* amorphous silicon titanium lithium oxide (Ti/(Si+Ti+Li) = 0.27, Li/(Si+Ti+Li) = 0.09): ML-r2SCAN+rVV10 (remark: a learned potential made the glass) Young's modulus 66 GPa
* amorphous Ge-doped ZrO2 (9 cation % Ge): ML-r2SCAN+rVV10 (remark: a learned potential made the glass) Young's modulus 135 GPa
* amorphous indium tin silicon oxide (In0.78Sn0.13Si0.09O1.61): ML-r2SCAN+rVV10 (remark: a learned potential made the glass) Young's modulus 106 GPa
* Fe-B-Hf glass (32 at.% B and 15 at.% Hf, balance Fe): ML-r²SCAN (remark: a learned potential made the glass; the modulus is about 15% above a fully relaxed glass's) Young's modulus 184 GPa
* Ta-Si-P glass (23 at.% Si and 7 at.% P, balance Ta): ML-r²SCAN (remark: a learned potential made the glass; the modulus is about 15% above a fully relaxed glass's) Young's modulus 198 GPa
* amorphous Se-As-Ge-Ga (33 at.% As, 18 at.% Ge and 6 at.% Ga, balance Se): ML-r2SCAN+rVV10 (remark: a learned potential made the glass) Young's modulus 24.5 GPa
* amorphous silicon lutetium titanium scandium oxide (Lu/(Si+Lu+Ti+Sc) = 0.23, Ti/(Si+Lu+Ti+Sc) = 0.2, Sc/(Si+Lu+Ti+Sc) = 0.09): ML-r2SCAN+rVV10 (remark: a learned potential made the glass) Young's modulus 88 GPa
* amorphous Fe5B3N2 (ρ = 2.510 g/cm³): ML-r2SCAN+rVV10 (remark: a learned potential made the glass) Young's modulus 265 GPa
* Ti-Si-Cu glass (27 at.% Si and 14 at.% Cu, balance Ti): ML-r²SCAN (remark: a learned potential made the glass; the modulus is about 15% above a fully relaxed glass's) Young's modulus 136 GPa
* W-B-Nb glass (33 at.% B and 11 at.% Nb, balance W): ML-r²SCAN (remark: a learned potential made the glass; the modulus is about 15% above a fully relaxed glass's) Young's modulus 283 GPa
* amorphous Ge42Se32Te26: ML-r2SCAN+rVV10 (remark: a learned potential made the glass) Young's modulus 24.1 GPa
* amorphous silicon germanium phosphorus oxide (Ge/(Si+Ge+P) = 0.24, P/(Si+Ge+P) = 0.13): ML-r2SCAN+rVV10 (remark: a learned potential made the glass) Young's modulus 60 GPa
* Co-Nb-P-Si glass (14 at.% Nb, 8 at.% P and 8 at.% Si, balance Co): ML-r²SCAN (remark: a learned potential made the glass; the modulus is about 15% above a fully relaxed glass's) Young's modulus 170 GPa
* amorphous Hf79Si16Mo5 oxide: ML-r2SCAN+rVV10 (remark: a learned potential made the glass) Young's modulus 126 GPa
* amorphous Te-As-S-Si (14 at.% As, 12 at.% S and 8 at.% Si, balance Te): ML-r2SCAN+rVV10 (remark: a learned potential made the glass) Young's modulus 18.1 GPa
* Fe-Co-B glass (28 at.% Co and 23 at.% B, balance Fe): ML-r²SCAN (remark: a learned potential made the glass; the modulus is about 15% above a fully relaxed glass's) Young's modulus 185 GPa